Learned estimates of DFT results (not simulated directly)

We ran ML-DFT (PBEsol) on the HfTaSc(110) surface in P4/nmm, No. 129 and found that its work function is 4.12 eV.
When the (010) surface of CaPtInGa in C2/m is calculated with ML-DFT (r2SCAN), the work function is 3.58 eV.